{"formula": "Li₅Se₂I", "sg": "I4/mcm, no. 140", "xc": "ML-r²SCAN+rVV10", "phonon free energy F_ph(50 K) [meV atom⁻¹]": 39.9}
{"formula": "Co₃MnSe₄ (cobalt manganese selenide)", "sg": "P4̄3m, no. 215", "xc": "ML-r2SCAN", "phonon free energy F_ph(50 K) [meV atom⁻¹]": 30.2}
{"formula": "GaRuF₆ (gallium ruthenium fluoride)", "sg": "R3̄, no. 148", "xc": "ML-r2SCAN", "phonon free energy F_ph(50 K) [meV atom⁻¹]": 57.2}
{"formula": "SbAu", "sg": "Fm3̄m, no. 225", "xc": "ML-r²SCAN+rVV10", "phonon free energy F_ph(50 K) [meV atom⁻¹]": 13.0}
{"formula": "Rb₂CaP₄O₁₂", "sg": "P4/nbm, no. 125", "xc": "ML-r2SCAN", "phonon free energy F_ph(50 K) [meV atom⁻¹]": 88.9}
{"formula": "Cs₂PdS₂ (cesium palladium sulfide)", "sg": "Immm, no. 71", "xc": "ML-r²SCAN+rVV10", "phonon free energy F_ph(50 K) [meV atom⁻¹]": 25.0}
{"formula": "Sr6ErSc(BO3)6", "sg": "R-3", "xc": "ML-r2SCAN", "phonon free energy F_ph(50 K) [meV atom⁻¹]": 87.1}
{"formula": "BaY₆Si₃Pm₆O₂₄F₂", "sg": "P3m1, no. 156", "xc": "ML-r2SCAN", "phonon free energy F_ph(50 K) [meV atom⁻¹]": 65.9}
{"formula": "ordered Mg₀.₅Cd₀.₅SiAs₂", "sg": "I4̄2d, no. 122", "xc": "ML-r²SCAN+rVV10", "phonon free energy F_ph(50 K) [meV atom⁻¹]": 39.3}
{"formula": "GeB4Se4", "sg": "I-4", "xc": "ML-r2SCAN", "phonon free energy F_ph(50 K) [meV atom⁻¹]": 70.0}
{"formula": "Ni₂Ge₃O₈", "sg": "C2/m, no. 12", "xc": "ML-r²SCAN+U", "phonon free energy F_ph(50 K) [meV atom⁻¹]": 76.7}
{"formula": "Ca₅Zn₆Te₆O₅", "sg": "Pnma, no. 62", "xc": "ML-r²SCAN+rVV10", "phonon free energy F_ph(50 K) [meV atom⁻¹]": 35.8}
{"formula": "V₃GaN (vanadium gallium nitride)", "sg": "Pm3̄m, no. 221", "xc": "ML-r2SCAN", "phonon free energy F_ph(50 K) [meV atom⁻¹]": 53.4}
{"formula": "BaMnF₄ (barium manganese tetrafluoride)", "sg": "P2₁/c, no. 14", "xc": "ML-r²SCAN+U", "phonon free energy F_ph(50 K) [meV atom⁻¹]": 38.6}
{"formula": "Na₃Sb (trisodium antimonide)", "sg": "P6₃/mmc, no. 194", "xc": "ML-r2SCAN", "phonon free energy F_ph(50 K) [meV atom⁻¹]": 21.8}
{"formula": "Rb2O", "sg": "R-3m", "xc": "ML-r²SCAN+rVV10", "phonon free energy F_ph(50 K) [meV atom⁻¹]": 23.0}
{"formula": "Lu2WO6", "sg": "P42/mnm", "xc": "ML-r2SCAN", "phonon free energy F_ph(50 K) [meV atom⁻¹]": 63.7}
{"formula": "ordered Cs₀.₅K₀.₅AgTe", "sg": "P3̄m1, no. 164", "xc": "ML-r²SCAN+rVV10", "phonon free energy F_ph(50 K) [meV atom⁻¹]": 13.9}
{"formula": "Sc-Ir compound ScIr", "sg": "Fmmm, no. 69", "xc": "ML-r2SCAN", "phonon free energy F_ph(50 K) [meV atom⁻¹]": 31.5}
{"formula": "ErMoS₄F", "sg": "P2₁/c, no. 14", "xc": "ML-r2SCAN", "phonon free energy F_ph(50 K) [meV atom⁻¹]": 43.4}
{"formula": "MgGe₄S₅", "sg": "P3m1, no. 156", "xc": "ML-r2SCAN", "phonon free energy F_ph(50 K) [meV atom⁻¹]": 33.5}
{"formula": "Rb2Zn3S4", "sg": "Ibam", "xc": "ML-r2SCAN", "phonon free energy F_ph(50 K) [meV atom⁻¹]": 29.8}
{"formula": "Ba₅La₄Te₄S₇", "sg": "Imm2, no. 44", "xc": "ML-r²SCAN+rVV10", "phonon free energy F_ph(50 K) [meV atom⁻¹]": 23.1}
{"formula": "YCdO2Br", "sg": "P21/m", "xc": "ML-r²SCAN+rVV10", "phonon free energy F_ph(50 K) [meV atom⁻¹]": 45.2}
{"formula": "Sb₂ZrIn", "sg": "Fm3̄m, no. 225", "xc": "ML-r2SCAN", "phonon free energy F_ph(50 K) [meV atom⁻¹]": 18.3}
{"formula": "Sr₃Fe₂O₆ (strontium iron oxide)", "sg": "I4/mmm, no. 139", "xc": "ML-r²SCAN+U", "phonon free energy F_ph(50 K) [meV atom⁻¹]": 53.8}
{"formula": "BaSi(OH)₆", "sg": "P2₁/c, no. 14", "xc": "ML-r2SCAN", "phonon free energy F_ph(50 K) [meV atom⁻¹]": 173.3}
{"formula": "Rb₂Ti(IO₃)₆", "sg": "R3̄, no. 148", "xc": "ML-r2SCAN", "phonon free energy F_ph(50 K) [meV atom⁻¹]": 60.4}
{"formula": "ZnSnTeO6", "sg": "P-31c", "xc": "ML-r2SCAN", "phonon free energy F_ph(50 K) [meV atom⁻¹]": 71.2}
{"formula": "Pb₂US₂(PS₄)₂", "sg": "P1̄, no. 2", "xc": "ML-r2SCAN", "phonon free energy F_ph(50 K) [meV atom⁻¹]": 40.4}
{"formula": "Ca₆In₃IrO₁₂ (calcium indium iridium oxide)", "sg": "C2/c, no. 15", "xc": "ML-r2SCAN", "phonon free energy F_ph(50 K) [meV atom⁻¹]": 56.7}
{"formula": "Fe₂CoCuAg₂Br₁₀", "sg": "P1̄, no. 2", "xc": "ML-r²SCAN+U+rVV10", "phonon free energy F_ph(50 K) [meV atom⁻¹]": 19.5}